According to ML-DFT-r2SCAN, trigonal BaCaMgF6 in P-31c has a hole mass of 11.4 m_e.